# ML estimates for real and hypothetical materials (not simulated directly)

CoSnIrO₆ (P3̄1c, no. 163) by ML-r²SCAN+U => relative change in magnetic moment per unit volumetric strain, (dM/M)/(dV/V) 0.31
Ho₆MnP₂ (P6̄2m, no. 189) by ML-r²SCAN+rVV10 (remark: 4f moments left out) => relative change in magnetic moment per unit volumetric strain, (dM/M)/(dV/V) 0.86
La₂Y₃Cr₂ (C2/m, no. 12) by ML-DFT-r2SCAN => relative change in magnetic moment per unit volumetric strain, (dM/M)/(dV/V) 0.70
FeRh₃Al₂ (P4/mmm, no. 123) by ML-DFT-r2SCAN => relative change in magnetic moment per unit volumetric strain, (dM/M)/(dV/V) 0.34
AgNiF₄ (P2₁/c, no. 14) by ML-r²SCAN+U => relative change in magnetic moment per unit volumetric strain, (dM/M)/(dV/V) 0.09
Ca2Co(PO4)2 (Amm2) by ML-r²SCAN+U => relative change in magnetic moment per unit volumetric strain, (dM/M)/(dV/V) 0.01
MnHfB₂ (Pmn2₁, no. 31) by ML-DFT-r2SCAN => relative change in magnetic moment per unit volumetric strain, (dM/M)/(dV/V) 1.85
VNiCuSi₂ (I4̄m2, no. 119) by ML-DFT-r2SCAN => relative change in magnetic moment per unit volumetric strain, (dM/M)/(dV/V) 3.14
K₂CoAsS₄ (I4̄2m, no. 121) by ML-DFT-r2SCAN => relative change in magnetic moment per unit volumetric strain, (dM/M)/(dV/V) 0.12
Cu₄Ti₃O₈ (R3̄m, no. 166) by ML-r²SCAN+U => relative change in magnetic moment per unit volumetric strain, (dM/M)/(dV/V) 0.25
FeCo₆Ir (Pmm2, no. 25) by ML-DFT-r2SCAN => relative change in magnetic moment per unit volumetric strain, (dM/M)/(dV/V) 0.63
CuZnHgSnSe4 (Cc) by ML-r²SCAN+rVV10 => relative change in magnetic moment per unit volumetric strain, (dM/M)/(dV/V) 0.78